Output of a DFT surrogate for real and hypothetical materials.

[ML-r2SCAN meta-GGA] AcHS [P63/mmc], neutral S vacancy, S-rich: ΔE_f = 4.96 eV
[ML-r2SCAN meta-GGA] Y2RhTi5 [Amm2]: bulk modulus B_0 = 85 GPa